crystal	symmetry	method	remark	non-SOC r2SCAN band gap [eV]
Y₂SiAt₂	P3̄m1, trigonal	ML-r²SCAN	-	0.2
NaRhSrF₆	P3̄1c, trigonal	ML-r²SCAN	-	2.9
Ga4La6O15	R3	ML-r²SCAN	-	4.3
KLuZnTe3	Cmcm	ML-r²SCAN	-	1.7
Ra₂SrCdH₆BrCl	C2/c, monoclinic	ML-r²SCAN	-	3.5
Si₁₁H₂₁NO₇	P2₁, monoclinic	ML-r²SCAN	-	4.4
TiTeO₄	Pnc2, orthorhombic	ML-r²SCAN	-	2.5
Cs₁₂Ce₃Nd₁₂ZrSe₃₂	P1̄, triclinic	ML-r²SCAN	4f levels left out	0.9
AuGaSiF₆	P4̄2₁m, tetragonal	ML-r²SCAN	-	1.9
Li₃AgGeRhF₁₁	P31m, trigonal	ML-r²SCAN	-	2.5
C₁₃H₁₅O₄Sb	P2₁, monoclinic	ML-r²SCAN	-	3.7
BiHg₂InSe₄	I4̄2m, tetragonal	ML-r²SCAN	-	0.4
SnCdS₂	I4/mmm, tetragonal	ML-r²SCAN	-	0.2
Cs₂Ag₂BaBr₆	C2/m, monoclinic	ML-r²SCAN	-	3.2
TiTeF₈	Cm, monoclinic	ML-r²SCAN	-	4.4
C₉H₁₄CdN₃KO₁₀	P1̄, triclinic	ML-r²SCAN	-	4.8
RbSb4F13	I4/m	ML-r²SCAN	-	5.3
TlCaLaCl6	P-31c	ML-r²SCAN	-	4.3
B₁₄H₁₈Br₂N₂O₂	P2₁/c, monoclinic	ML-r²SCAN	-	4.5
C₁₃H₁₂AlI₃B₂	P1̄, triclinic	ML-r²SCAN	-	3.1
BaSO₄	Cmcm, orthorhombic	ML-r²SCAN	-	6.5
BaSn₂Cl₆	C2/m, monoclinic	ML-r²SCAN	-	3.4
CH₁₄VN₁₁O₇	I4₁md, tetragonal	ML-r²SCAN	-	2.5
Rb2ReI2Cl4	C2/m	ML-r²SCAN	-	1.7